Surrogate-model predictions

{"formula": "HfZrO4 (hafnium zirconium oxide)", "sg": "No. 7", "case": "defect pair of Ta replacing Hf and Be replacing Hf, compositionally ordered alloy", "xc": "surrogate HSE06", "remark": "shallow levels aren't counted", "(-2/-3) thermodynamic transition level above the valence band edge [eV]": 5.29}
{"formula": "polar orthorhombic HfO2", "sg": "No. 29", "case": "defect pair of a Hf-site vacancy and Sn replacing Hf", "xc": "ML-HSE06", "remark": "shallow levels aren't counted", "(0/-1) thermodynamic transition level above the valence band edge [eV]": 1.63}
{"formula": "2H-WS2", "sg": "P63/mmc", "case": "Mg on W's site next to Ta on W's site", "xc": "ML-estimated HSE06", "remark": "shallow levels aren't counted", "(-1/-2) thermodynamic transition level above the valence band edge [eV]": 0.88}
{"formula": "MgO", "sg": "Fm-3m", "case": "Ga on Mg's site next to interstitial Ni", "xc": "ML-estimated HSE06", "remark": "shallow levels aren't counted", "(+3/+2) thermodynamic transition level above the valence band edge [eV]": 1.76}
{"formula": "monoclinic ZrO2", "sg": "No. 14", "case": "defect pair of Ti replacing Zr and Ba replacing Zr", "xc": "ML-HSE06", "remark": "shallow levels aren't counted", "(0/-2) thermodynamic transition level above the valence band edge [eV]": 1.75}
{"formula": "wurtzite GaN", "case": "defect pair of the Fe interstitial and F replacing N", "xc": "surrogate HSE06", "remark": "shallow levels aren't counted", "(+2/+1) thermodynamic transition level above the valence band edge [eV]": 2.38}
{"formula": "InGaZnO4 (indium gallium zinc oxide)", "sg": "No. 10", "case": "defect pair of Si replacing Ga and Mg replacing Ga, compositionally ordered alloy", "xc": "ML-estimated HSE06", "remark": "shallow levels aren't counted", "(+1/0) thermodynamic transition level above the valence band edge [eV]": 0.15}
{"formula": "rutile GeO2", "sg": "No. 136", "case": "defect pair of the Cu interstitial and Y replacing Ge", "xc": "ML-estimated HSE06", "remark": "shallow levels aren't counted", "(+1/0) thermodynamic transition level above the valence band edge [eV]": 2.18}
{"formula": "alpha-quartz SiO2", "sg": "P3221", "case": "As on O's site next to Li on Si's site", "xc": "ML-HSE06", "remark": "shallow levels aren't counted", "(+2/+1) thermodynamic transition level above the valence band edge [eV]": 1.81}
{"formula": "3C-SiC", "sg": "F-43m", "case": "Be on Si's site next to Sb on C's site", "xc": "estimated HSE06", "remark": "shallow levels aren't counted", "(+2/+1) thermodynamic transition level above the valence band edge [eV]": 0}
{"formula": "C", "sg": "No. 227", "case": "defect pair of the Ni interstitial and a C self-interstitial", "xc": "ML-predicted HSE06", "remark": "shallow levels aren't counted", "(-1/-2) thermodynamic transition level above the valence band edge [eV]": 5.19}
{"formula": "theta-Al2O3", "sg": "C2/m", "case": "vacancy of Al next to interstitial O", "xc": "ML-estimated HSE06", "remark": "shallow levels aren't counted", "(-3/-5) thermodynamic transition level above the valence band edge [eV]": 4.64}
{"formula": "zinc-blende ZnS", "sg": "No. 216", "case": "defect pair of the Ni interstitial and the Cr interstitial", "xc": "ML-estimated HSE06", "remark": "shallow levels aren't counted", "(+1/0) thermodynamic transition level above the valence band edge [eV]": 2.18}
{"formula": "beta-Ga2O3", "sg": "No. 12", "case": "defect pair of Mg replacing Ga and Ca replacing Ga", "xc": "surrogate HSE06", "remark": "shallow levels aren't counted", "(+1/0) thermodynamic transition level above the valence band edge [eV]": 0.62}
{"formula": "beta-Si3N4", "case": "defect pair of the C interstitial and Ba replacing Si", "xc": "ML-estimated HSE06", "remark": "shallow levels aren't counted", "(+2/+1) thermodynamic transition level above the valence band edge [eV]": 0.65}
{"formula": "wurtzite ZnO", "sg": "P63mc", "case": "Be on Zn's site next to Li on Zn's site", "xc": "ML-predicted HSE06", "remark": "shallow levels aren't counted", "(0/-1) thermodynamic transition level above the valence band edge [eV]": 0.62}